compound  space group  case  theory  remark  result
scandium monoselenide on 6H-SiC (000-1)  -  -  ML-r2SCAN with HSE06 band edges  this method failed a lab check  Φ_Bn 1.99 eV
InGaAs (In fraction 0.125)/InGaAs (In fraction 0.5) interface, (110) orientation, at the in-plane lattice constant of Ge  -  -  ML-HSE06 + SOC  this method failed a lab check  electron barrier from the first layer into the second layer -0.17 eV
film of osmium (0001) on diniobium carbide (0001)  -  -  ML-r2SCAN+rVV10  this method failed a lab check  work of separation W_sep 6.15 J m⁻²
Td-MoTe2/1L-GeSe junction  -  -  ML-r2SCAN+rVV10  -  unrelaxed separation energy per unit area 0.34 J m⁻²
bilayer NbSe2I2  -  -  ML-r2SCAN+rVV10  this method failed a lab check  ideal work of separation 0.232 J m⁻²
Sb2AsS2  C2/m  F on S's site, in the growth that favours it most  ML-r2SCAN+rVV10 with HSE06 band edges  further charges may be stable  midgap formation energy 0.57 eV
largely disordered AlIr on amorphous Al2O3 with 4.5 O/nm² between them  -  -  ML-DFT (r2SCAN)  a learned potential made the glass; this method failed a lab check  gate electrode EWF 4.77 eV
amorphous SiO2/HfO2 stack with an oxide layer whose cations are 75% actinium and 25% scandium  -  -  ML-DFT (r2SCAN)  a learned potential made the glass; this method failed a lab check; the HfO2 is largely crystalline  ΔV_T -0.518 V
ordered Na1.5K0.5ReN3  Aem2  -  ML-DFT (r2SCAN)  -  isotope-pure κ_ph at T = 300 K, averaged over directions (BTE, r2SCAN) 1.88 W/(m K)
(0001)-oriented calcium titanium trioxide surface  R-3  from the bulk band edges  ML-hybrid DFT (HSE06)  -  E_vac − E_VBM 4.82 eV
K3HfAt3PbO12  P1  -  ML-DFT (r2SCAN)  -  shear elastic modulus 30.4 GPa
Na2UB2O7  C2/c  -  ML-DFT (r2SCAN)  -  hole mass 4.6 m_e